A fitted model's guesses for real and hypothetical materials (not first-principles results)

ML-DFT (r2SCAN) gives Cu3ZnO4 (No. 31) an estimated energy gap of 0.47 eV. ML-DFT (r2SCAN) predicts that Rb2IrAgH6 (P-3m1) has an estimated energy gap of 3.05 eV.